# Learned estimates of DFT results for real and hypothetical materials (not calculations)

With ML-r2SCAN with HSE06 band edges, we obtain for an Y atom occupying a Sr lattice site in SrWO4 in P4/nbm (in the growth environment that most promotes this defect) (remark: further charges may be stable) a defect formation energy E^f for a mid-gap Fermi level of -0.91 eV.
With ML-r2SCAN with HSE06 band edges, we obtain for a Sc atom occupying a Si lattice site in Ru2Si3 in Pbcn (in the growth environment that most promotes this defect) (remark: further charges may be stable) a defect formation energy E^f for a mid-gap Fermi level of 1.47 eV.